Surrogate-model predictions

## Ta2Ni(110) [I4/mcm] on a CoSi(110) [P2_13] substrate
ML-predicted r2SCAN+rVV10 results
ideal work of separation (W_sep): 4.92 J/m2

## Ba2Nb5O9(001) [P4/mmm] on a WSe2(0001) [P6_3/mmc] substrate
ML-predicted r2SCAN+rVV10 results
remark: this method failed a lab check: work of separation
ideal work of separation (W_sep): 0.91 J/m2